Learned estimates of DFT results (not calculations):

With ML-r²SCAN+rVV10 with HSE06 band edges, we obtain for Cu2ZnSnS4 (001) covered by PbF2 (110) a hole barrier from PbF2 into Cu2ZnSnS4 of -2.65 eV.

Calculations on CsF (100) covered by CsBr (100) with ML-r²SCAN+rVV10 with HSE06 band edges yield a hole barrier from CsBr into CsF of 0.95 eV.